crystal, symmetry, system, method, remark, result
rhombohedral KBa3As8Au4, #146, -, ML-r²SCAN, -, ħω_p 2.00 eV
orthorhombic MnNaKS2, #72, "Mn and K on each other's sites, charge: 0", ML-r²SCAN+rVV10, -, ΔE for site exchange of a nearby atom pair 2.52 eV
LaScO3/CaTiO3 on a (001) KTaO3 substrate, -, -, an ML model of a dielectric-dependent hybrid + SOC, this method failed a lab check, CBM of CaTiO3 relative to LaScO3 -2.45 eV
cubic Ru2AgCu7CrAl, #225, (110)-oriented surface, an ML model of the study of adsorption in HSE06 (starting from r²SCAN's structures), -, HSE06 ΔE_ads(S) -2.12 eV